These notes report only estimates from a machine-learned model of what the named methods would give, not calculations or measurements. Some random noise has been added.

The entry for the first-neighbour pair formed by a single Mo interstitial and Ba occupying one B site in cubic BN (remark: all defects neutral) records the surrogate HSE06 pair binding energy as 5.20 eV.
Entry for one Cu atom in place of a host Zr atom and Ag substituting for Zr on neighbouring sites in zircon, ZrSiO4: surrogate HSE06 defect binding energy (pair and separate parts all uncharged, positive means bound) = 0.5 eV.
Within the surrogate HSE06 approximation, the neutral-pair binding energy (positive when the pair is more stable than its separate neutral parts) for the Co-on-Zn substitution adjacent to substitutional Ca on the Zn site in zinc-blende ZnS takes the value about 0.8 eV.
The surrogate HSE06 value of the binding energy (separated minus paired, all defects neutral) for InP with the O_P substitutional defect sitting right next to an interstitial B atom is about 2.61 eV.
For the first-neighbour pair formed by the Bi-on-N substitution and the Nb_Si substitutional defect in β-Si3N4 (remark: all defects neutral), the defect-pair binding energy expected from surrogate HSE06 is 0.1 eV.
Surrogate HSE06 | O occupying one Se site in the first coordination shell of the Ge_Zn substitutional defect in zinc-blende ZnSe | binding energy (separated minus paired, all defects neutral) | 1.79 eV
We report the surrogate HSE06 pair dissociation energy (energy needed to split the neutral pair into isolated neutral defects) for a single Te atom replacing O and the Pt_i defect in adjacent positions in the rutile GeO2 lattice as 1.28 eV.
For substitutional Te on the O site with one As atom in place of a host O atom as its nearest neighbour in Sc2O3 (Ia-3) (remark: all defects neutral), the binding energy expected from surrogate HSE06 is 0.9 eV.
Modelling the first-neighbour pair formed by the F_C substitutional defect and one Be atom in place of a host Si atom in 3C-SiC with surrogate HSE06, one finds that the neutral-state binding energy is 4.2 eV.
At the surrogate HSE06 level, the pair binding strength (energy by which the neutral pair lies below its separate neutral constituents) for an extra Co atom between lattice sites and a single Cr interstitial in adjacent positions in the Si2N2O lattice is about 2.5 eV.
For the binding energy (cost of moving the two defects far apart, all species neutral) of a defect pair in rutile TiO2 with As substituting for Ti next to one Co atom in an interstitial position, surrogate HSE06 yields about 0.2 eV.
Modelling a complex of an interstitial Mn atom and the Sn-on-Hf substitution at nearest-neighbour separation in hafnon, HfSiO4 with surrogate HSE06, one finds that the pair binding strength (energy by which the neutral pair lies below its separate neutral constituents) is 0.9 eV.
Q: What is the surrogate HSE06 pair stabilization energy (energy saved by combining two neutral defects into a neutral complex) for wurtzite GaN containing one Nb atom in an interstitial position and a single Nb interstitial as nearest neighbours? A: about 2.5 eV.
According to surrogate HSE06, the defect-pair binding energy (all species neutral, positive for attraction) for an interstitial Mn atom paired with the Ru interstitial at nearest-neighbour distance in LaAlO3 (R-3c) equals 1.16 eV.
In surrogate HSE06, the binding energy (separated minus paired, all defects neutral) associated with the 1NN complex of one Sr atom in place of a host Si atom with a vacancy left by a missing Si atom in β-Si3N4 is 5.3 eV.
Checked the surrogate HSE06 neutral complex binding energy for a defect pair in ZrSiO4 (I41/amd) with substitutional Br on the O site next to the Au-on-Zr substitution and got 5.6 eV.
The surrogate HSE06 prediction for the complex binding energy (sum of the two neutral formation energies minus that of the neutral pair) of interstitial C next to Na occupying one Zr site in ZrO2 is 3.3 eV.
